Neural-network predictions for materials that may not exist.

| compound | space group | method | remark | result |
|---|---|---|---|---|
| Bi3In5Se12 | Ia-3d, cubic | ML-HSE06+D3 | - | high-frequency dielectric constant ε∞ 10.5 |
| CdCl2 homobilayer | - | ML-r2SCAN+rVV10 | this method failed a lab check | separation work 0.181 J/m^2 |